amorphous Ti1O1.22N0.52 on 4H-SiC
functional: ML-r²SCAN with hybrid band edges
remark: a learned potential made the glass; this method failed a lab check
electron tunneling barrier: -0.9 eV